Estimates, from a fitted model

For each compound: ML-estimated band gap [eV]; ML-estimated volume per atom [Å³]; ML-estimated shear modulus [GPa]; ML-estimated thermal conductivity [W/m·K]; ML-estimated highest phonon frequency [cm-1]
BaLi2SiS4, 4.22 21.6 23.3 1.95 561
Cs2Ge3HgSe8, 2.17 31.2 10.0 0.458 318
Ba0.01Sr0.99I2 (Pnma, orthorhombic), 5.50 41.5 9.1 0.79 125
LaScO2Se, 3.14 17.58 51 4.49 513
Li2SiPbS4, 2.65 20.1 21.4 1.32 543
Na3Si3SnO9F0.85Cl0.15 (C2/m, monoclinic), 5.69 13.20 35.6 2.01 1096
TmV2HoO8, 3.63 13.12 53 6.3 903
Rb2SiSeO2, 3.93 22.6 15.1 0.90 1019
Cs2.4Ag0.6Sb, 1.28 44.8 6.0 0.443 182
Ga0.3Al1.7O3, 7.98 8.84 139 11.3 812
Pb0.76Sn0.24Se, 0.06 28.4 26.1 1.32 47.6
Ni0.6Zn0.4O, 3.64 9.47 79 9.9 512
CuGa0.84Sn0.16S2, 2.05 19.25 33.5 3.01 374
Ag1.4Rb0.6Ta15O32, 0.97 12.39 72 2.29 828
Tl2Ba3Se4, 2.18 34.0 17.0 0.81 153
Sn2TaClO4, 2.71 17.27 25.3 1.48 794
InSrSe, 1.15 29.5 20.8 8.3 182
Mo0.98W0.02S2, 1.87 17.66 39.7 82 463
Mn0.9Zn0.1GeN2, 2.68 12.04 75 13.1 804
CaZn3O4, 3.52 12.87 36.1 6.7 592
Dy2S1.5Se1.5, 2.18 24.5 33.8 1.92 288
Sb1.98As0.02Te3 (R-3m), 0.25 31.8 18.2 1.31 165
Bi4ZnSTe6, 0.36 31.3 18.0 0.66 202
CeCrMo3O12, 2.21 15.09 32.4 2.09 976
Ag2ZnGeS4, 2.54 21.4 20.4 0.74 395
Sr2H2N4O9, 3.74 12.58 12.3 1.67 2351
Fe2(SO3)3, 3.47 12.93 26.0 2.79 1195
Sr2Ni0.19Cd0.81TeO6, 3.80 13.32 47.5 1.95 766
Fe0.9Cu0.1CaW3O8, 1.06 11.50 71 4.07 787
Ca1.25Eu0.75Bi, 0.54 34.2 21.7 1.62 170
Zr0.06Dy0.94Se3 (P21/m), 0.97 24.2 25.4 6.5 250
ScCu0.92Na0.08S2, 1.85 18.22 36.6 2.21 368